Surrogate-model predictions

{"formula": "2H-MoS2", "sg": "P63/mmc", "case": "nearest-neighbour configuration of one Mg atom in place of a host Mo atom and the P_S substitutional defect", "xc": "ML-estimated HSE06", "charge-conserving binding energy for Mg_Mo(0) + P_S(-1) → Mg_Mo–P_S(-1) [eV]": 1.07}
{"formula": "monoclinic HfO2", "sg": "P21/c", "case": "F on O's site next to interstitial Na", "xc": "surrogate HSE06", "remark": "shallow levels aren't counted", "E(-1/-2) − E_VBM [eV]": 5.63}
{"formula": "InGaZnO4", "sg": "P2/m", "case": "nearest-neighbor pair of Y in place of one Ga atom and a Li atom occupying a Zn site, an ordered alloy", "xc": "surrogate HSE06", "binding energy, neutral complex from neutral partners [eV]": 0.19}
{"formula": "silicon", "case": "Mn at an interstitial site directly beside Bi occupying one Si site", "xc": "ML-predicted HSE06", "remark": "shallow levels aren't counted", "+2/+1 thermodynamic level (from VBM) [eV]": 0.63}
{"formula": "YF3", "sg": "Pnma", "case": "S_F + V_F complex carrying total charge 0, orthorhombic", "xc": "surrogate HSE06", "kinetic barrier to long-range diffusion [eV]": 1.18}
{"formula": "zinc-blende BAs", "case": "first-neighbour pair formed by Re on the B sublattice and the Ge_B substitutional defect", "xc": "ML-predicted HSE06", "remark": "shallow levels aren't counted", "energy of the +3/+2 transition above the valence band top [eV]": 0.13}
{"formula": "4H-SiC", "case": "Ga on Si's site next to Pd on Si's site", "xc": "ML-estimated HSE06", "binding energy of the complex formed via Ga_Si(-1) + Pd_Si(+1) → Ga_Si–Pd_Si(0) [eV]": 0.48}
{"formula": "monoclinic zirconium oxide", "case": "germanium dopant on a zirconium site next to vanadium in an interstitial position", "xc": "estimated HSE06 hybrid DFT", "binding energy (positive if they attract) (Ge_Zr(0) + vanadium_i(+1) → Ge_Zr–vanadium_i(+1)) [eV]": 1.02}
{"formula": "beta-Si3N4", "sg": "P63/m", "case": "complex of a manganese interstitial and interstitial sodium", "xc": "ML-HSE06", "defect-pair binding energy for Mn_i(+1) + Na_i(+1) → Mn_i–Na_i(+2) [eV]": -0.31}
{"formula": "alpha-Al2O3", "sg": "R-3c", "case": "As on O's site next to Li on Al's site", "xc": "ML-predicted HSE06", "charge-conserving binding energy for As_O(0) + Li_Al(-2) → As_O–Li_Al(-2) [eV]": 0.41}
{"formula": "hexagonal GeO2", "case": "Li at a Ge site beside C replacing a Ge atom", "xc": "ML-estimated HSE06", "remark": "shallow levels aren't counted", "location of ε(+1/0) above the valence band edge [eV]": 1.52}
{"formula": "β-Ga2O3", "case": "extra Cu atom between lattice sites immediately neighbouring a single N atom replacing O", "xc": "surrogate HSE06", "remark": "shallow levels aren't counted", "+3/+2 level, VBM-referenced [eV]": 0.82}
{"formula": "zinc-blende GaAs", "case": "silicon substituting for arsenic next to a potassium atom at an interstitial site", "xc": "ML-estimated HSE06", "binding energy at E_F = the conduction band's bottom [eV]": 0.39}
{"formula": "cubic Sc2O3", "case": "Mn_i interstitial beside substitutional Ag on the Sc sublattice", "xc": "ML-HSE06", "binding energy evaluated at mid-gap [eV]": 1.88}
{"formula": "zinc-blende SiGe", "case": "Pd on the Ge sublattice in the first coordination shell of a single As atom replacing Si, an ordered alloy", "xc": "ML-predicted HSE06", "binding energy (positive if they attract) (As_Si(+1) + Pd_Ge(-1) → As_Si–Pd_Ge(0)) [eV]": 0.72}
{"formula": "bixbyite indium sesquioxide", "sg": "Ia-3, no. 206", "case": "vanadium at an interstitial site neighboring Cl replacing O", "xc": "surrogate HSE06", "remark": "shallow levels aren't counted", "(+3/+4) defect level above the top of the valence band [eV]": 1.69}